Surrogate-model predictions

compound  theory  work of separation [J/m²]
hexagonal MnSb (10-10) deposited on hexagonal BaAg5 (0001)  ML-r2SCAN+rVV10  1.3